{"formula": "Fm-3m Li2Te(111) on I4/mmm K2MgH4(001)", "xc": "ML-r²SCAN+rVV10 with HSE06 band edges", "barrier height for holes going from Li₂Te to K₂MgH₄ [eV]": 0.82}
{"formula": "MgSe₂(100) (Pa3̄)/SnSe₂(0001) (P3̄m1)", "xc": "ML-r²SCAN+rVV10 with HSE06 band edges", "barrier height for holes going from MgSe₂ to SnSe₂ [eV]": 0.38}
{"formula": "I41/amd BaCu2O2(001) on R-3m Ba3P2O8(0001)", "xc": "ML-r²SCAN+rVV10 with HSE06 band edges", "barrier height for holes going from BaCu₂O₂ to Ba₃P₂O₈ [eV]": 2.51}
{"formula": "P-3m1 Ba3MgNb2O9(01-11) on P3121 GeO2(10-10), fit 2", "xc": "ML-r²SCAN+rVV10 with HSE06 band edges", "barrier height for holes going from Ba₃MgNb₂O₉ to GeO₂ [eV]": 1.18}
{"formula": "ZrO₂(111) (Fm3̄m)/Ga₂O₃(100) (C2/m)", "xc": "ML-r²SCAN+rVV10 with HSE06 band edges", "barrier height for holes going from ZrO₂ to Ga₂O₃ [eV]": 0.16}
{"formula": "CaO(100) (Fm3̄m)/GdAlO₃(100) (Pnma), coincidence cell 2", "xc": "ML-r²SCAN+rVV10 with HSE06 band edges", "remark": "4f levels left out", "barrier height for holes going from CaO to GdAlO₃ [eV]": 1.38}
{"formula": "GaN(100) (F4̄3m)/HgCdTe₂(001) (P4̄m2) [zincblende (100)]", "xc": "ML-r²SCAN+rVV10 with HSE06 band edges", "barrier height for holes going from GaN to HgCdTe₂ [eV]": -1.48}
{"formula": "BaCu₄S₃(011) (Cmcm)/Sr₃BiN(110) (Pm3̄m)", "xc": "ML-r²SCAN+rVV10 with HSE06 band edges", "barrier height for holes going from BaCu₄S₃ to Sr₃BiN [eV]": -0.88}